Rough figures, taken from calculations and perturbed at random.

The short answer is that the approximate r²SCAN segregation energy from bulk Si0.75Ge0.25 for interfacial Br_i in Si0.75Ge0.25/Si(110) (1.19 × 10¹⁴ atoms per square centimeter) (remark: another sort of site lies lower; the alloy is an ordered stand-in) is 0.02 eV.
We report the approximate r²SCAN segregation energy from bulk GaAs for In0.25Ga0.75As on (001) GaAs with O substitution for As at the interface (1.56 × 10¹⁴ atoms per square centimeter) as -0.3 eV.
Note that the approximate HSE segregation energy from bulk Si0.25Ge0.75 for Ge on (001)-oriented Si0.25Ge0.75 with Tl occupying Ge or Si lattice sites at the interface (1.59 × 10¹⁴ atoms per square centimeter) (remark: the alloy is an ordered stand-in) is about -0.1 eV.
The entry for tellurium occupying Ge or Si lattice sites at the interface of germanium on (110)-oriented silicon (1.59 × 10¹⁴ atoms per square centimeter) records the approximate r²SCAN interface segregation energy E_seg with respect to bulk Ge as about 0.06 eV.
With the approximate HSE functional, the interface segregation energy E_seg with respect to bulk Si for interfacial Br_i in Si0.5Ge0.5/Si(110) (1.19 × 10¹⁴ atoms per square centimeter) (remark: another sort of site lies lower; the alloy is an ordered stand-in) works out to about -0.27 eV.
If you need the segregation energy from bulk In0.5Al0.5As for C in place of As or P at the interface of In0.5Al0.5As on InP(001) (1.43×10¹⁴ per cm²), approximate HSE gives 0.17 eV.
Based on approximate r²SCAN, the segregation energy from bulk Al0.25Ga0.75As for Al0.25Ga0.75As on (001) GaAs with Te substitution for As at the interface (0.78 × 10¹⁴ atoms per square centimeter) is estimated at about 0.02 eV.
The approximate r²SCAN value of the interface segregation energy E_seg with respect to bulk Ge for Li_i at the Ge/Si0.25Ge0.75(001) heterointerface (0.79 × 10¹⁴ atoms per square centimeter) (remark: the alloy is an ordered stand-in) is -0.01 eV.
The predicted segregation energy from bulk GaAs for substitutional S on the As or P site at the In0.5Ga0.5P/GaAs(001) heterointerface (0.78 × 10¹⁴ atoms per square centimeter), using approximate r²SCAN, is -0.1 eV.
The short answer is that the approximate HSE segregation energy from bulk Si0.5Ge0.5 for In substituting for Ge or Si at the interface between Si0.5Ge0.5 and the Ge(001) substrate (1.55 × 10¹⁴ atoms per square centimeter) (remark: the alloy is an ordered stand-in) is about -0.2 eV.
If you need the segregation energy from bulk Si0.5Ge0.5 for interfacial H_i in Si0.5Ge0.5/Si(110) (1.19 × 10¹⁴ atoms per square centimeter) (remark: the alloy is an ordered stand-in), approximate HSE gives about -0.10 eV.
The interface segregation energy E_seg with respect to bulk Ge for Te substituting for Ge at the interface between GaAs and the Ge(001) substrate (1.55 × 10¹⁴ atoms per square centimeter), according to approximate r²SCAN, is about -0.21 eV.
Evaluating the segregation energy from bulk Si0.5Ge0.5 for interfacial O_i in Si0.5Ge0.5/Si(110) (1.19 × 10¹⁴ atoms per square centimeter) (remark: the alloy is an ordered stand-in) with approximate HSE gives 0.0 eV.
Next is O in place of N at the interface of In0.25Ga0.75N on GaN(0001) (2.85×10¹⁴ per cm²), where approximate r²SCAN puts the segregation energy from bulk In0.25Ga0.75N at about 0.0 eV.
Result for Tl replacing Ge or Si at the interface between Si0.5Ge0.5 and the Si(110) substrate (1.19 × 10¹⁴ atoms per square centimeter) (remark: the alloy is an ordered stand-in), approximate r²SCAN level, interface segregation energy E_seg with respect to bulk Si: about -0.26 eV.
Applied to interstitial F at the Ge/Si(001) interface (0.84 × 10¹⁴ atoms per square centimeter), approximate r²SCAN gives the interface segregation energy E_seg with respect to bulk Si as -0.31 eV.
For a system consisting of In replacing Ge or Si at the interface between Si0.5Ge0.5 and the Si(001) substrate (1.69 × 10¹⁴ atoms per square centimeter) (remark: the alloy is an ordered stand-in), the approximate HSE interface segregation energy E_seg with respect to bulk Si is about -0.3 eV.
